Estimates, from a fitted model

For each compound: ML-estimated E_g [eV]; ML-estimated Debye temperature Θ_D [kelvins]; ML-estimated incompressibility [GPa]; ML-estimated formation enthalpy [eV/atom]; ML-estimated highest phonon frequency [wavenumbers]
Ge0.8Si0.2C 2.70 756 190 0.08 892
Bi2Se2.8S0.2 0.51 174 40 -0.29 203
SrAgBiS3 1.37 220 47 -1.0 270
Ca2.7Ba0.3Fe2O5Cl2 2.10 390 80 -2.6 661
CdLa2Ga2O7 (space group I4/mmm) 3.96 423 150 -2.8 708
NbFe0.04Ga0.96O4 3.82 525 180 -2.6 913
Pr13Lu3O24 4.41 364 140 -3.8 561
EuScNaS3 (space group Cmcm) 2.02 309 53 -2.1 328
NaGdTiO4 4.04 473 120 -3.2 789
Al4SiO4 3.59 634 110 -2.5 804
RbGa5S6 2.85 240 29 -1.1 408
CdGe0.08Sn0.92As2 0.28 229 60 -0.14 246
Ba1.88Ta13.5Nb1.5O32 0.28 392 150 -3.0 830
Ag2O4Te 2.08 210 80 -0.75 731
La2CrN3 0.61 389 130 -1.4 687
CrV4Se8 0.23 284 72 -0.9 326